Approximate values from a learned model for real and hypothetical materials (not calculations):

Within ML-r²SCAN with HSE06's shift, amorphous Ti$_{0.62}$Al$_{0.19}$Zr$_{0.11}$Hf$_{0.08}$O$_{1.905}$ (remark: a learned potential made the glass; this method failed a lab check) is found to have a predicted Tauc bandgap E$_{g}$ of 4.1 eV.
amorphous Nb$_{0.59}$La$_{0.41}$O$_{2.09}$ was studied in ML-r²SCAN with HSE06's shift (remark: a learned potential made the glass; this method failed a lab check), where its predicted Tauc bandgap E$_{g}$ equals 4.5 eV.
Within ML-r²SCAN with HSE06's shift, amorphous GaZrO$_{x}$N$_{y}$ (Ga:Zr = 83:17, O:N = 17:83) (remark: a learned potential made the glass; this method failed a lab check) is found to have a predicted Tauc bandgap E$_{g}$ of 2.8 eV.
amorphous Si$_{0.7}$Ti$_{0.19}$B$_{0.11}$O$_{1.945}$ was studied in ML-r²SCAN with HSE06's shift (remark: a learned potential made the glass; this method failed a lab check), where its predicted Tauc bandgap E$_{g}$ equals 5.0 eV.
Within ML-r²SCAN with HSE06's shift, amorphous Ge$_{0.45}$Sb$_{0.05}$Te$_{0.4}$Se$_{0.1}$ (remark: a learned potential made the glass; this method failed a lab check) is found to have a predicted Tauc bandgap E$_{g}$ of 0.4 eV.
Within ML-r²SCAN with HSE06's shift, amorphous Si82Zr15Al3 oxide (remark: a learned potential made the glass; this method failed a lab check) is found to have a predicted Tauc bandgap E$_{g}$ of 6.1 eV.
amorphous Ge$_{0.41}$Te$_{0.29}$S$_{0.3}$ was studied in ML-r²SCAN with HSE06's shift (remark: a learned potential made the glass; this method failed a lab check), where its predicted Tauc bandgap E$_{g}$ equals 0.8 eV.
Within ML-r²SCAN with HSE06's shift, amorphous Ti67Si28Ge5 oxide (remark: a learned potential made the glass; this method failed a lab check) is found to have a predicted Tauc bandgap E$_{g}$ of 4.3 eV.
Within ML-r²SCAN with HSE06's shift, amorphous In$_{0.09}$Sb$_{0.38}$Se$_{0.53}$ (remark: a learned potential made the glass; this method failed a lab check) is found to have a predicted Tauc bandgap E$_{g}$ of 1.0 eV.
amorphous In$_{0.22}$Sb$_{0.36}$Te$_{0.42}$ was studied in ML-r²SCAN with HSE06's shift (remark: a learned potential made the glass; this method failed a lab check), where its predicted Tauc bandgap E$_{g}$ equals 0.4 eV.
amorphous AlSiTeO$_{x}$N$_{y}$ (Al:Si:Te = 48:34:18, O:N = 52:48) was studied in ML-r²SCAN with HSE06's shift (remark: a learned potential made the glass; this method failed a lab check), where its predicted Tauc bandgap E$_{g}$ equals 3.7 eV.
Within ML-r²SCAN with HSE06's shift, amorphous Al$_{0.97}$Ti$_{0.03}$O$_{1.515}$ (remark: a learned potential made the glass; this method failed a lab check) is found to have a predicted Tauc bandgap E$_{g}$ of 4.5 eV.
Within ML-r²SCAN with HSE06's shift, amorphous Si71Ti22Co7 oxynitride with 32% N (remark: a learned potential made the glass; this method failed a lab check) is found to have a predicted Tauc bandgap E$_{g}$ of 3.6 eV.
Within ML-r²SCAN with HSE06's shift, amorphous In$_{0.09}$Ge$_{0.43}$Te$_{0.48}$ (remark: a learned potential made the glass; this method failed a lab check) is found to have a predicted Tauc bandgap E$_{g}$ of 0.3 eV.
Within ML-r²SCAN with HSE06's shift, amorphous Al$_{0.69}$Zn$_{0.19}$Si$_{0.12}$O$_{1.465}$ (remark: a learned potential made the glass; this method failed a lab check) is found to have a predicted Tauc bandgap E$_{g}$ of 4.7 eV.
Within ML-r²SCAN with HSE06's shift, amorphous Ni76Ta24 oxide (remark: a learned potential made the glass; this method failed a lab check) is found to have a predicted Tauc bandgap E$_{g}$ of 4.4 eV.
amorphous In$_{0.21}$Ge$_{0.35}$Se$_{0.44}$ was studied in ML-r²SCAN with HSE06's shift (remark: a learned potential made the glass; this method failed a lab check), where its predicted Tauc bandgap E$_{g}$ equals 0.5 eV.
amorphous Mg54Zr25Ba21 oxide was studied in ML-r²SCAN with HSE06's shift (remark: a learned potential made the glass; this method failed a lab check), where its predicted Tauc bandgap E$_{g}$ equals 5.0 eV.
amorphous Ge$_{0.17}$Se$_{0.2}$S$_{0.63}$ was studied in ML-r²SCAN with HSE06's shift (remark: a learned potential made the glass; this method failed a lab check), where its predicted Tauc bandgap E$_{g}$ equals 2.2 eV.
Within ML-r²SCAN with HSE06's shift, amorphous Si52B42Co6 oxide (remark: a learned potential made the glass; this method failed a lab check) is found to have a predicted Tauc bandgap E$_{g}$ of 6.1 eV.
Within ML-r²SCAN with HSE06's shift, amorphous As oxynitride with 38% N (remark: a learned potential made the glass; this method failed a lab check) is found to have a predicted Tauc bandgap E$_{g}$ of 3.3 eV.
amorphous Al$_{0.49}$Mg$_{0.4}$Si$_{0.11}$O$_{1.355}$ was studied in ML-r²SCAN with HSE06's shift (remark: a learned potential made the glass; this method failed a lab check), where its predicted Tauc bandgap E$_{g}$ equals 5.2 eV.
Within ML-r²SCAN with HSE06's shift, amorphous Ge$_{0.48}$Te$_{0.38}$S$_{0.14}$ (remark: a learned potential made the glass; this method failed a lab check) is found to have a predicted Tauc bandgap E$_{g}$ of 0.4 eV.
amorphous Sn$_{0.12}$As$_{0.05}$Sb$_{0.12}$Te$_{0.71}$ was studied in ML-r²SCAN with HSE06's shift (remark: a learned potential made the glass; this method failed a lab check), where its predicted Tauc bandgap E$_{g}$ equals 0.4 eV.
amorphous Sn$_{0.71}$Ti$_{0.24}$Bi$_{0.05}$O$_{1.975}$ was studied in ML-r²SCAN with HSE06's shift (remark: a learned potential made the glass; this method failed a lab check), where its predicted Tauc bandgap E$_{g}$ equals 3.2 eV.
Within ML-r²SCAN with HSE06's shift, amorphous K39Si32B17Al12 oxide (remark: a learned potential made the glass; this method failed a lab check) is found to have a predicted Tauc bandgap E$_{g}$ of 6.0 eV.
amorphous SiAlYO$_{x}$N$_{y}$ (Si:Al:Y = 46:29:25, O:N = 62:38) was studied in ML-r²SCAN with HSE06's shift (remark: a learned potential made the glass; this method failed a lab check), where its predicted Tauc bandgap E$_{g}$ equals 4.7 eV.
amorphous As$_{0.19}$Sb$_{0.37}$P$_{0.13}$Te$_{0.31}$ was studied in ML-r²SCAN with HSE06's shift (remark: a learned potential made the glass; this method failed a lab check), where its predicted Tauc bandgap E$_{g}$ equals 0.4 eV.
Within ML-r²SCAN with HSE06's shift, non-crystalline zirconium hafnium scandium oxynitride (Hf/(Zr+Hf+Sc) = 0.4, Sc/(Zr+Hf+Sc) = 0.14, N/(N+O) = 0.62) (remark: a learned potential made the glass; this method failed a lab check) is found to have a predicted Tauc bandgap E$_{g}$ of 2.9 eV.
amorphous Ge$_{0.82}$Si$_{0.15}$Ta$_{0.03}$O$_{2.015}$ was studied in ML-r²SCAN with HSE06's shift (remark: a learned potential made the glass; this method failed a lab check), where its predicted Tauc bandgap E$_{g}$ equals 5.1 eV.
non-crystalline 49.2Ta2O5·41.3HfO2·9.5Al2O3 was studied in ML-r²SCAN with HSE06's shift (remark: a learned potential made the glass; this method failed a lab check), where its predicted Tauc bandgap E$_{g}$ equals 4.8 eV.
amorphous Sn$_{0.49}$Te$_{0.06}$S$_{0.45}$ was studied in ML-r²SCAN with HSE06's shift (remark: a learned potential made the glass; this method failed a lab check), where its predicted Tauc bandgap E$_{g}$ equals 0.8 eV.